compound	theory	remark	electron injection barrier [eV]
AlGaAs2/a-Hf2Pr2O7 interface	ML-r²SCAN with hybrid band edges	a learned potential made the glass; this method failed a lab check; 4f levels left out	1.34
amorphous Nb0.9Sm0.1O1.75N0.44 on SiGe	ML-r²SCAN with hybrid band edges	a learned potential made the glass; this method failed a lab check; 4f levels left out	0.26
amorphous Sm0.7Ca0.3O1.35 on InAs	ML-r²SCAN with hybrid band edges	a learned potential made the glass; this method failed a lab check; 4f levels left out	2.93
amorphous Dy1O1.71Ca0.19 on 4H-SiC	ML-r²SCAN with hybrid band edges	a learned potential made the glass; this method failed a lab check; 4f levels left out	-0.30
MoSe2 monolayer/a-Pr0.7Ba0.3O0.82N0.35 interface	ML-r²SCAN with hybrid band edges	a learned potential made the glass; this method failed a lab check; 4f levels left out	1.70
GaN/a-Ca2Ta2O7 interface	ML-r²SCAN with hybrid band edges	a learned potential made the glass; this method failed a lab check	1.82
4H-SiC/a-As2O5 interface	ML-r²SCAN with hybrid band edges	a learned potential made the glass; this method failed a lab check	0.67
amorphous Ta2Te5 on 4H-SiC	ML-r²SCAN with hybrid band edges	a learned potential made the glass; this method failed a lab check	0.52
amorphous Lu0.9Ca0.1O1.45 on GaN	ML-r²SCAN with hybrid band edges	a learned potential made the glass; this method failed a lab check	1.33
amorphous Nb0.6Hf0.4O1.4N0.6 on GaAs	ML-r²SCAN with hybrid band edges	a learned potential made the glass; this method failed a lab check	0.33
GaN/a-Si0.8Gd0.2O1.9 interface	ML-r²SCAN with hybrid band edges	a learned potential made the glass; this method failed a lab check	3.72
WSe2 monolayer/a-Dy2O3 interface	ML-r²SCAN with hybrid band edges, after melting in r²SCAN	this method failed a lab check; 4f levels left out	2.51